Machine-learning estimates (not simulated directly)

[ML-DFT (r2SCAN)] trigonal Al6PdZr2 in P-3m1 (remark: probably metallic, and in good metals electrons carry most of the heat): minimum lattice thermal conductivity = 1.12 W/(m K)